Surrogate-model predictions for possibly hypothetical materials:

We ran ML-r2SCAN on Gd₈Zr₇SiO₃₂ in No. 1 and found that its average electron effective mass is 9 mₑ.
When RbNa₂AcBr₆ in No. 146 is calculated with ML-r2SCAN+rVV10, the average electron effective mass is 0.4 mₑ.
When K2LiFe3GeO8 in P1 is calculated with ML-r2SCAN+U, the average electron effective mass is 20 mₑ.
We ran ML-r2SCAN+rVV10, without spin-orbit coupling, over all directions on Pb₂Bi₂S₅ in No. 164 and found that its average electron effective mass is 0.27 mₑ.
We ran ML-r2SCAN+rVV10 on C₁₆H₁₅AsO₃S₂ in No. 2 and found that its average electron effective mass is 6 mₑ.
We ran ML-r2SCAN+rVV10 on Li₂AgYBr₆ in No. 5 and found that its average electron effective mass is 1.5 mₑ.
We ran ML-r2SCAN+rVV10 on (XeF2)(ClF5) in I4/m and found that its average electron effective mass is 3 mₑ.
When Ca2Pd3O8 in R-3m is calculated with ML-r2SCAN, the average electron effective mass is 1.8 mₑ.